Estimated by a model fitted to DFT

BeO(101̄0) [P6₃mc] on MgGeN₂(120) [Pna2₁] / ML-r2SCAN+rVV10 / W_sep 1.34 J m-2
Pm-3n V3Sn(111) on P63/mmc Tc(0001) / ML-r2SCAN+rVV10 / W_sep 5.1 J m-2
YIr₂(100) [Fd3̄m] on ThN(100) [Fm3̄m] / ML-r2SCAN+rVV10 / W_sep 3.19 J m-2
CuMnAs(100) [P4/nmm] on LuS(100) [Fm3̄m] / ML-r2SCAN+rVV10 / W_sep 1.58 J m-2
YSi₂(112̄0) [P6/mmm] on Mo(110) [Im3̄m] / ML-r2SCAN+rVV10 / W_sep 3.42 J m-2
Ta₂C(011̄1) [P3̄m1] on Pt₃Ge(112) [I4/mcm] / ML-r2SCAN+rVV10 / W_sep 4.21 J m-2
TbMg(110) [Pm3̄m] on TiO₂(101) [I4₁/amd] / ML-r2SCAN+rVV10 (remark: this method failed a lab check: work of separation) / W_sep 2.44 J m-2
VH₂(111) [Fm3̄m] on Ba₂HfS₄(001) [I4/mmm] / ML-r2SCAN+rVV10 (remark: this method failed a lab check: work of separation) / W_sep 0.58 J m-2
Pna21 ZnGeN2(010) on Pnma GdScO3(100) / ML-r2SCAN+rVV10 / W_sep 1.64 J m-2
Fm-3m DyH2(111) on R-3m Ti5Al2C3(0001) / ML-r2SCAN+rVV10 / W_sep 2.52 J m-2
Ru(101̄0) [P6₃/mmc] on CoSn(101̄0) [P6/mmm] / ML-r2SCAN+rVV10 / W_sep 4.77 J m-2
Pnma PdSi(111) on Fm-3m TiC(100) / ML-r2SCAN+rVV10 / W_sep 2.6 J m-2
NdPt₂(100) [Fd3̄m] on ZnSe(100) [F4̄3m] / ML-r2SCAN+rVV10 (remark: this method failed a lab check: work of separation) / W_sep 2.06 J m-2
Al₃Sc(111)/V₂O₅(001) interface / ML-r2SCAN+rVV10 (remark: this method failed a lab check: a work of adhesion's change between two substrates) / W_sep 2.67 J m-2
MoB(001) [I4₁/amd] on Cu₂ZnSiTe₄(001) [I4̄2m] / ML-r2SCAN+rVV10 (remark: this method failed a lab check: work of separation) / W_sep 1.49 J m-2
TaN(100) [Fm3̄m] on Co₂MnGe(100) [Fm3̄m] / ML-r2SCAN+rVV10 / W_sep 3.43 J m-2
HfRu(110) [Pm3̄m] on Cu₂SnS₃(010) [Cc] / ML-r2SCAN+rVV10 (remark: this method failed a lab check: work of separation) / W_sep 2.74 J m-2
NaBr(110) [Fm3̄m] on HfS₃(001) [P2₁/m] / ML-r2SCAN+rVV10 / W_sep 0.2 J m-2
Tm(101̄0) [P6₃/mmc] on HoHg(100) [Pm3̄m] / ML-r2SCAN+rVV10 / W_sep 2.62 J m-2
Ti₂N(110) [P4₂/mnm] on Na₂Te(111) [Fm3̄m] / ML-r2SCAN+rVV10 (remark: this method failed a lab check: work of separation) / W_sep 0.91 J m-2
YPt₃(110) [Pm3̄m] on Pt₂Si(112) [I4/mmm] / ML-r2SCAN+rVV10 / W_sep 4.34 J m-2
W(110) [Im3̄m] on HfRu(111) [Pm3̄m] / ML-r2SCAN+rVV10 / W_sep 4.95 J m-2
Pd(111) [Fm3̄m] on RbTbSe₂(101̄4) [R3̄m] / ML-r2SCAN+rVV10 (remark: this method failed a lab check: work of separation) / W_sep 1.35 J m-2
CuAl₂(101) [I4/mcm] on Li₂PdO₂(001) [Immm] / ML-r2SCAN+rVV10 (remark: this method failed a lab check: work of separation) / W_sep 1.58 J m-2
Cr₃C₂(001) [Pnma] on ZnAl₂Te₄(100) [I4̄] / ML-r2SCAN+rVV10 (remark: this method failed a lab check: work of separation) / W_sep 1.72 J m-2
W(111) [Pm3̄n] on K₂PtCl₆(111) [Fm3̄m] / ML-r2SCAN+rVV10 (remark: this method failed a lab check: work of separation) / W_sep 1.98 J m-2
Pm-3m NbIr3(110) on Pnma GeSe(100) / ML-r2SCAN+rVV10 (remark: this method failed a lab check: work of separation) / W_sep 2.92 J m-2
TiB₂(101̄1) [P6/mmm] on CaMg₂Sb₂(0001) [P3̄m1] / ML-r2SCAN+rVV10 (remark: this method failed a lab check: work of separation) / W_sep 1.45 J m-2
Li(110)/Pd₂Si(101̄1) interface / ML-r2SCAN+rVV10 (remark: this method has passed no lab check, and failed one on pairs that react) / W_sep 2.3 J m-2
SrH₂(100) [Pnma] on WO₃(001) [P4/nmm] / ML-r2SCAN+rVV10 / W_sep 1.1 J m-2
Mg₂Sn(111) [Fm3̄m] on SbI₃(0001) [R3̄] / ML-r2SCAN+rVV10 / W_sep 0.38 J m-2
MgCu₂(100) [Fd3̄m] on Nb₃Se₄(101̄0) [P6₃/m] / ML-r2SCAN+rVV10 / W_sep 1.49 J m-2